Within ML-B3LYP, InRhO3 [P63/mmc] is found to have an ion-clamped dielectric constant of 5.57. Within ML-HSE06+SOC, GaAs1−xSbx (x = 0.375)/InAs, strained to GaAs0.8125Sb0.1875 (001) (remark: this method failed a lab check) is found to have a conduction band step from the first layer to the second layer of -0.64 eV. Within ML-r2SCAN+rVV10 with HSE06 band edges, a cubic ZnSe(110)/trigonal Ge2Sb2Te5(0001) stack is found to have a valence band step from the substrate to the film of -1.31 eV. a-SiO2/TbO_x/a-HfO2 (10.9×10¹⁴ Tb atoms/cm² in the interlayer) was studied in ML-r2SCAN (remark: a learned potential made the glass; this method failed a lab check; the HfO2 is largely crystalline), where its threshold-voltage change (ΔVTH) equals -0.410 V. Within ML-r2SCAN and HSE06, CuAl2Pt2O7F2 [Pnma] is found to have an ion-clamped dielectric constant of 4.27. Within ML-r2SCAN, the (010) surface of BaCa4Ac2Cu2S10 [P21/c] is found to have an IP of 4.59 eV. Within ML-r2SCAN, Na3W2ScN6 [P-1] is found to have an estimated electronic band gap of 2.09 eV. a cubic PtSn2(110)/cubic BaMoO3(111) junction, lattice match 2 was studied in ML-r2SCAN+rVV10 (remark: this method failed a lab check), where its work of interfacial separation equals 2.12 J/m^2. amorphous Co78Si22 oxide was studied in ML-r2SCAN with HSE06's shift (remark: a learned potential made the glass; this method failed a lab check), where its estimated Tauc bandgap Eg equals 3.88 eV. amorphous 35.1B2O3-58.1HfO2-6.8SiO2 (mol%) was studied in ML-r2SCAN+rVV10 (remark: a learned potential made the glass), where its mass density (ρ) equals 5.57 g/cm3. Within ML-r2SCAN, the (010) surface of CoTi2WN5 [Cmme] is found to have a surface formation energy of 1.16 J/m^2. Y2GeO5 [Cmc21] was studied in ML-r2SCAN, where its estimated electronic band gap equals 4.19 eV. Sr6Ge [Fmm2] was studied in ML-r2SCAN, where its B0 equals 14.7 GPa. TaPt3 [Pm-3m] was studied in ML-r2SCAN (remark: without LO-TO splitting), where its highest-frequency Γ mode without LO–TO splitting equals 161 cm^-1. Within ML-r2SCAN, dilute-limit Ge incorporation in Ag is found to have a heat of solution with respect to the pure elemental solute of 0.46 eV. Within ML-r2SCAN+rVV10 with HSE06 band edges, the monoclinic MoO2(010)/hexagonal BaAgSb(10-10) interface (remark: this method failed a lab check) is found to have a Schottky barrier to the conduction band of 0.66 eV. Within ML-r2SCAN with HSE06's shift, amorphous Zr75Al25 oxide (remark: a learned potential made the glass; this method failed a lab check) is found to have an estimated Tauc bandgap Eg of 5.21 eV. Ag2BiAlS4 [Ama2] was studied in ML-r2SCAN, where its effective mass of electrons equals 0.62 mₑ. R-3m Al4C3(0001) on R-3c Cr2O3(01-12), fit 2 was studied in ML-r2SCAN+rVV10 (remark: this method failed a lab check), where its work of interfacial separation equals 1.65 J/m^2. Within ML-BEEF-vdW, on RPBE's structures, the (111) surface of ZrTi3N4 [Pm-3m] is found to have a ΔE_ads of O* (DFT, BEEF-vdW) of -1.90 eV. a cubic K2Se(111)/orthorhombic Ba3P4(100) stack was studied in ML-r2SCAN+rVV10 with HSE06 band edges, where its valence band step from the substrate to the film equals -1.28 eV. Within an ML model of a learned potential, amorphous 89.5SiO2·10.5Al2O3 is found to have a mass density (ρ) of 2.25 g/cm3. amorphous As10Se72Te18 was studied in ML-r2SCAN with HSE06's shift (remark: a learned potential made the glass; this method failed a lab check), where its estimated Tauc bandgap Eg equals 1.07 eV. Within ML-r2SCAN, Re3Ge7 [Im-3m] is found to have an intraband plasma frequency of 2.46 eV.